In place of calculations or measurements, all entries below give a machine-learned model's estimate of what the named method would yield. Some random noise has been added.

At the surrogate r2SCAN level, the segregation energy (best interface site versus semiconductor bulk, negative values favour pile-up) for one W atom in an interstitial position at the junction of Sn (white tin) and Si(001) (remark: an idealized interface) is about -0.7 eV.
Result for a single Ni interstitial located at the Si(110)/Cd boundary (remark: an idealized interface), surrogate r2SCAN level, interface segregation energy: about -0.64 eV.
The dopant segregation energy (positive if the dopant prefers the semiconductor interior to every interface site) for an extra vanadium atom between lattice sites placed at the Ni2Si-on-Ge(110) interface (remark: an idealized interface), according to surrogate r2SCAN, is about -2.2 eV.
Surrogate r2SCAN interface segregation energy (referenced to the dopant inside the semiconductor, negative if the best interface site attracts it) for one Bi atom in place of a host Ge atom at the buried interface of NbSi2 (CrSi2 type)-covered Ge(110) (remark: an idealized interface): -1.3 eV.
The surrogate r2SCAN prediction for the segregation energy per atom (most stable interface position minus a position inside the semiconductor) of the Sn_Si substitutional defect at the boundary between Si(001) and a film of YGa2 (remark: an idealized interface) is -0.46 eV.
Q: What is the surrogate r2SCAN segregation energy per atom (most stable interface position minus a position inside the semiconductor) for Sb at a site normally held by Si at the Pb/Si(001) interface (remark: an idealized interface)? A: -1.6 eV.
The surrogate r2SCAN data give the bulk-to-interface segregation energy for the In_Si substitutional defect at the interface between amorphous Zr0.9Al0.1O1.95 and Si(001) (remark: an idealized interface; a learned potential made the glass) as about 0.2 eV.
Applied to S at a site normally held by Si at the interface of Si(110) with an overlayer of PdSn4 (relaxed from COD 1536196) (remark: an idealized interface), surrogate r2SCAN gives the interfacial segregation energy (energy at the preferred interface site, taking the semiconductor interior as zero) as about -2.0 eV.
For the segregation energy per atom (most stable interface position minus a position inside the semiconductor) of the Ge-on-Si substitution at the interface of Ti2AlN (MAX phase) on Si(001) (remark: an idealized interface), surrogate r2SCAN yields about -0.4 eV.
The predicted interface segregation energy (lowest-energy interface site minus semiconductor bulk site) for one Sb atom in place of a host Si atom at the interface that SiGe(001) forms with LaGe (remark: an idealized interface), using surrogate r2SCAN, is about -0.8 eV.
For the segregation energy per atom (most stable interface position minus a position inside the semiconductor) of Zn on a host lattice site at the junction of amorphous Zr0.9Y0.1O1.95 and Si(001) (remark: an idealized interface; a learned potential made the glass), surrogate r2SCAN yields -0.2 eV.
Density functional theory with surrogate r2SCAN puts the solute segregation energy (energy with the dopant at its preferred interface site less that with it in the semiconductor) for the Al_i defect at the Bi/Si(001) interface (remark: an idealized interface) at -1.5 eV.
If surrogate r2SCAN is used for an extra Ti atom between lattice sites at the boundary between Ge(001) and a film of Hf (remark: an idealized interface), the resulting minimum segregation energy (interface minus semiconductor interior, at the most favourable site) is about -3.4 eV.
In the case of Li at an interstitial site at the interface of Si(111) with an overlayer of Zr5Si3 (remark: an idealized interface), the segregation energy (energy change on moving the dopant from inside the semiconductor to its most stable interface site) from surrogate r2SCAN is -0.6 eV.
Using surrogate r2SCAN, we find that the interface segregation energy (lowest-energy interface site minus semiconductor bulk site) for the Nb_i defect at the interface between Zr5Ge3 and SiGe(110) (remark: an idealized interface) is -1.9 eV.
